{"formula": "fcc Ag(110) on top of M'-GdTaO4(001)", "xc": "ML-r²SCAN+rVV10 with HSE06 band edges", "remark": "this method failed a lab check; 4f levels left out", "ΦBn [eV]": 1.0}
{"formula": "non-crystalline TiO2-TeO2-Ga2O3-HfO2 (19.4 mol% TeO2, 14 mol% HfO2 and 7.5 mol% Ga2O3, balance TiO2)", "xc": "ML-r2SCAN", "remark": "a learned potential made the glass", "εs": 22}
{"formula": "ZnAu3 (111) surface", "sg": "Pm-3m", "xc": "ML-RPBE", "hydrogen adsorption energy calculated with the RPBE functional [eV]": 0.3}
{"formula": "BiInTeSe2", "sg": "R3m", "xc": "ML-vdW-DF3-opt2", "estimated bandgap energy [eV]": 0.4}
{"formula": "ZnIn2O4 (zinc indate)", "sg": "P21/m", "case": "at 300 K", "xc": "ML-r²SCAN+U", "lattice thermal conductivity κl in the absence of isotopic disorder [W m⁻¹ K⁻¹]": 8}
{"formula": "Cu2MgMn3O8", "sg": "P4332", "xc": "ML-PBEsol+U", "remark": "without LO-TO splitting", "highest phonon wavenumber at q = 0 (without LO–TO splitting) [cm-1]": 641}
{"formula": "Ta2SbS10 (101) surface", "sg": "P21212", "case": "from the bulk band edges", "xc": "ML-HSE06", "IP [eV]": 5.7}
{"formula": "Ca5Tc3Te3SeO19", "sg": "P-1", "xc": "ML-r2SCAN", "total (electronic + ionic) dielectric constant": 14}
{"formula": "non-crystalline Al2O3-B2O3-GeO2 (19.8 mol% GeO2 and 13.5 mol% B2O3, balance Al2O3)", "xc": "ML-r²SCAN with HSE06's shift", "remark": "a learned potential made the glass; this method failed a lab check", "estimated band gap energy by the Tauc method [eV]": 5.2}
{"formula": "(Be,Nb)Ox-inserted amorphous SiO2/HfO2 at a cation dose of 10.9×10¹⁴ cm⁻² (50% Be, 50% Nb)", "xc": "ML-r2SCAN", "remark": "a learned potential made the glass; this method failed a lab check; the HfO2 is largely crystalline", "ΔVth [V]": -0.03}
{"formula": "CuNi9O10 (2-21) surface", "sg": "P-1", "case": "from the bulk band edges", "xc": "ML-r²SCAN+U", "IP [eV]": 4.3}
{"formula": "amorphous Si58Ba23Al19 oxynitride with 60% N", "xc": "ML-r²SCAN with HSE06's shift", "remark": "a learned potential made the glass; this method failed a lab check", "estimated band gap energy by the Tauc method [eV]": 4.2}
{"formula": "cubic NaF(100) on top of tetragonal AlInP2(100) [zincblende (110)]", "xc": "ML-r²SCAN+rVV10", "remark": "this method failed a lab check", "ideal work of separation (W_sep) [J/m²]": 0.5}
{"formula": "BaCa2P2 (10-11) surface", "sg": "P63/mmc", "case": "from the bulk band edges", "xc": "ML-HSE06", "IP [eV]": 3.2}
{"formula": "Mg3Nb2O5", "sg": "I4/mmm", "xc": "ML-r²SCAN+rVV10", "shear modulus G [GPa]": 136}
{"formula": "cubic ZrB12(100) on top of tetragonal Cu2ZnGeS4(110)", "xc": "ML-r²SCAN+rVV10 with HSE06 band edges", "remark": "this method failed a lab check", "ΦBn [eV]": 0.6}
{"formula": "SiO2/HfO2 (amorphous, oxide dipole layer with Ti/Ba = 75/25)", "xc": "ML-r2SCAN", "remark": "a learned potential made the glass; this method failed a lab check; the HfO2 is largely crystalline", "ΔVth [V]": -0.50}
{"formula": "AlAg2BPb3O7", "sg": "Pbam", "case": "temperature: 300", "xc": "ML-r2SCAN", "isotope-pure κph at room temperature, averaged over directions (BTE, r2SCAN) [W m⁻¹ K⁻¹]": 1.1}
{"formula": "Sr0.5Ba0.5ZrO3/CaGeO3 heterojunction, strained to Sr0.5Pb0.5TiO3 (001)", "xc": "an ML model of a dielectric-dependent hybrid with spin–orbit coupling", "remark": "this method failed a lab check", "conduction band offset ΔEc (positive if lower in Ba0.5Sr0.5ZrO3) [eV]": -1.6}
{"formula": "non-crystalline Sn55Ge27Se18", "xc": "ML-r²SCAN+rVV10", "remark": "a learned potential made the glass", "energy of formation from the elements [eV per atom]": 0.0}
{"formula": "Sc6Zn5Ge", "sg": "Cmmm", "xc": "ML-r2SCAN", "estimated bandgap energy [eV]": 0.0}
{"formula": "ZrGeMg", "sg": "Pnma", "case": "(101) surface", "xc": "an ML model of the study of adsorption in HSE06 (starting from r²SCAN's structures)", "adsorption energy E_ads of NH3 calculated with the HSE06 hybrid functional [eV]": -1.2}
{"formula": "Zn2Al2O5", "sg": "R3m", "xc": "ML-r2SCAN", "high-frequency dielectric constant": 3.4}
{"formula": "monolayer Bi2Se3 on Cd(0001)", "xc": "ML-r²SCAN+rVV10 with HSE06 band edges", "remark": "this method failed a lab check", "ΦBn [eV]": -0.9}
{"formula": "Pd12Au6Sn", "sg": "R-3", "xc": "ML-r2SCAN", "estimated bandgap energy [eV]": 0.0}
{"formula": "Rb4Ti2SiO7", "sg": "Fmm2", "xc": "ML-r2SCAN", "remark": "without LO-TO splitting", "highest phonon wavenumber at q = 0 (without LO–TO splitting) [cm-1]": 960}
{"formula": "amorphous Ti60Nb37Al3 oxynitride with 6% N", "xc": "ML-r²SCAN+rVV10", "remark": "a learned potential made the glass", "density ρ [g/cc]": 4.3}
{"formula": "Sr3Ge2O7", "sg": "P21/c", "xc": "ML-r²SCANh", "remark": "without LO-TO splitting", "highest phonon wavenumber at q = 0 (without LO–TO splitting) [cm-1]": 861}
{"formula": "Ca3Au/Si(110) interface", "xc": "ML-r²SCAN with HSE06 band edges", "remark": "this method failed a lab check", "ΦBn [eV]": 0.5}
{"formula": "hexagonal WB2(0001) on top of hexagonal ZnO(11-20)", "xc": "ML-r²SCAN+rVV10 with HSE06 band edges", "remark": "this method failed a lab check", "ΦBn [eV]": -0.1}
{"formula": "non-crystalline In2O3-SnO2-PbO (39.9 mol% In2O3 and 8.4 mol% PbO, balance SnO2)", "xc": "ML-r²SCAN+rVV10", "remark": "a learned potential made the glass", "density ρ [g/cc]": 6.9}
{"formula": "Be2Fe on c-BN(110)", "xc": "ML-r2SCAN", "interface energy E_int [J/m²]": 3.9}